ML-r2SCAN meta-GGA gives hexagonal BaB8Ir4Pd3Ru4 (space group #187) an absorptive part of the interband relative permittivity at 3 eV of 15.3.
ML-r2SCAN meta-GGA predicts that tetragonal Co2Ga11Nd2Ca2Ge (space group #107) has an absorptive part of the interband relative permittivity at 3 eV of 18.1.
ML-r2SCAN meta-GGA gives tetragonal IrMnSi2 (space group #123) an absorptive part of the interband relative permittivity at 3 eV of 15.4.
ML-r2SCAN meta-GGA predicts that tetragonal AuGaZr6 (space group #139) has an absorptive part of the interband relative permittivity at 3 eV of 13.6.